Compound	Space group	System	Method	Remark	Energy of defect formation with the Fermi level at the gap centre [eV]
HgTe	P3<sub>2</sub>21	Mg<sub>Hg</sub> defect, defect formation energy minimized over growth conditions	ML-r2SCAN+rVV10 with HSE06 band edges	further charges may be stable	0.30